ML estimates for known or invented materials (not calculations).

[ML-HSE] BiCaF₆ in R3̄: predicted E_gap = 1.19 eV
[ML-r2SCAN+rVV10 with HSE06 band edges] P63/mmc Ti2AlN(0001) on P4/mmm TlInF4(001) (remark: this method failed a lab check): Schottky barrier to the conduction band = 0.76 eV
[ML-r2SCAN+rVV10 with HSE06 band edges] RuSb₂(110)/Pb₂ZrTiO₆(110) [perovskite (100)]: valence band offset (RuSb₂ relative to Pb₂ZrTiO₆) = 1.67 eV
[ML-r²SCAN] amorphous 54.4TiO₂·18.3Nb₂O₅·27.2SiO₂ (remark: a learned potential made the glass): static dielectric constant = 17.5